Estimated by a model fitted to DFT

| compound | theory | remark | work of separation [J/m²] |
|---|---|---|---|
| LaS(100)/Li₂PdO₂(001) | ML-predicted r²SCAN+rVV10 | this method failed a lab check: work of separation | 0.98 |
| Ta₂Se(001)/SrSn(010) | ML-predicted r²SCAN+rVV10 | - | 0.7 |
| Zr(0001) on C-terminated W₂C(110) | ML-predicted r²SCAN+rVV10 | this method has passed no lab check, and failed one on pairs that react | 4.95 |
| TmAu(110)/TiSi₂(021) [Cmcm] | ML-predicted r²SCAN+rVV10 | - | 2.63 |
| Fd-3m Ti2C(100) on I4/mmm NbGa3(001) | ML-predicted r²SCAN+rVV10 | - | 3.07 |
| Ni₂In₃(10-10)/SrY₂O₄(100) | ML-predicted r²SCAN+rVV10 | this method failed a lab check: work of separation | 0.88 |
| Ni₂B(110)/PbS(111) | ML-predicted r²SCAN+rVV10 | this method failed a lab check: work of separation | 2.17 |
| I4/m Ti4O5(100) on C2/m Ni3Sn4(20-1) | ML-predicted r²SCAN+rVV10 | - | 2.26 |
| TaAs₂(20-1)/PtSe₂(0001) | ML-predicted r²SCAN+rVV10 | - | 0.55 |
| LaGa₂(10-12)/ZrH₂(101) | ML-predicted r²SCAN+rVV10 | - | 1.71 |
| Bi(0001)/PtIn₂(111) | ML-predicted r²SCAN+rVV10 | - | 0.86 |
| Ta₃AlC₂(0001)/rhombohedral Al₂O₃(0001) | ML-predicted r²SCAN+rVV10 | this method failed a lab check: work of separation | 1.55 |
| YN(100)/RbAlF₄(001) | ML-predicted r²SCAN+rVV10 | - | 0.24 |
| Ge(100)/CuInSe₂(101) | ML-predicted r²SCAN+rVV10 | - | 1.06 |
| NiAl(110) on HfSi2(111) (C49 structure) | ML-predicted r²SCAN+rVV10 | this method has passed no lab check, and failed one on pairs that react | 2.61 |
| bcc W(100)/K₂Se₃(110) | ML-predicted r²SCAN+rVV10 | this method failed a lab check: work of separation | 2.49 |